Surrogate-model predictions for known or invented materials (not calculations)

When CsPbF3(110) (Pm-3m) on top of InSb(110) (F-43m) is calculated with ML-r²SCAN+rVV10 with HSE06 band edges, the valence band discontinuity ΔEv (positive if higher in CsPbF3) is -1.72 eV.
When CaS(100) (Fm-3m) on top of CuInS2(101) (I-42d) is calculated with ML-r²SCAN+rVV10 with HSE06 band edges, the valence band discontinuity ΔEv (positive if higher in CaS) is -0.69 eV.
When SiGe(110) (F-43m) on top of La2O3(01-11) (P-3m1) is calculated with ML-r²SCAN+rVV10 with HSE06 band edges, the valence band discontinuity ΔEv (positive if higher in SiGe) is 3.17 eV.
We ran ML-r²SCAN+rVV10 with HSE06 band edges on Fm-3m Na2O(110) on I4/mmm Ca4P2O(001) and found that its valence band discontinuity ΔEv (positive if higher in Na2O) is -2.54 eV.
We ran ML-r²SCAN+rVV10 with HSE06 band edges on CaMgC2O6(10-11) (R-3) on top of BaTiO3(210) (P4mm) and found that its valence band discontinuity ΔEv (positive if higher in CaMgC2O6) is -1.50 eV.
When Fd-3m Ge(110) on Fm-3m YN(100) is calculated with ML-r²SCAN+rVV10 with HSE06 band edges, the valence band discontinuity ΔEv (positive if higher in Ge) is 1.00 eV.
When IrAs3(110) (Im-3) on top of Sr4P2O(001) (I4/mmm) is calculated with ML-r²SCAN+rVV10 with HSE06 band edges, the valence band discontinuity ΔEv (positive if higher in IrAs3) is 1.35 eV.
When SiB3(110) (Imma) on top of RaF2(111) (Fm-3m) is calculated with ML-r²SCAN+rVV10 with HSE06 band edges, the valence band discontinuity ΔEv (positive if higher in SiB3) is 5.09 eV.